Compound	Symmetry	System	Functional	Remark	Result
crystalline Ta₃NbN₄–HfO₂ interface	-	-	ML-r2SCAN meta-GGA	a learned potential made the glass	unrelaxed work of adhesion 1.40 J/m²
vanadium(III) oxide bromide (VOBr)	Pmmn	T/K = 300	ML-r2SCAN+U+rVV10	-	lattice thermal conductivity κ_pure of isotopically pure material 11.6 W/m-K
Fd-3m LiGa(111) on I4/mmm Tb2O2Te(103)	-	-	ML-r2SCAN+rVV10	this method failed a lab check	interface separation energy 0.93 J/m²
CaTl₂O₄	Pnma	paired Ca-on-Tl and Tl-on-Ca antisites, charge: 0	ML-r2SCAN meta-GGA	-	formation energy of a pair of neighbouring anti-site defects 0.78 eV
amorphous 52.4Ga₂O₃–29.5In₂O₃–8.6Ta₂O₅–9.5SnO₂ (mol%)	-	-	ML-r2SCAN+rVV10	a learned potential made the glass	mass density ρm 6.22 g/cc
face-centered cubic ruthenium metal	-	calcium dissolved at low concentration	ML-r2SCAN meta-GGA	-	ΔH_sol (elemental solute reference) 2.37 eV
Zr₃Sc–HfO₂ interface	-	-	ML-r2SCAN meta-GGA	a learned potential made the glass	unrelaxed work of adhesion 3.84 J/m²
a-Si₀.₆₆Mg₀.₃₄O₀.₈₄₇N₀.₅₄₂	-	-	an ML model of a learned potential	-	ρ_mass 2.75 g/cc
Dy₃V₄Si₄O₂	I4/mmm	-	ML-r2SCAN meta-GGA	-	formation energy from the elements -1.45 eV per atom
Sn₂TaNbS₄	P6̄m2	-	ML-r2SCAN+rVV10	-	formation energy from the elements -0.95 eV per atom
6H-SiC(0001) covered by YAg	-	-	ML-r2SCAN meta-GGA	-	interface energy per unit area 1.29 J/m²
cadmium indium telluride (CdIn₂Te₄)	I4̄	(110) facet	an ML model of the study of adsorption in HSE06 (starting from r2SCAN+rVV10's structures)	-	HSE06 adsorption energy of S 0.40 eV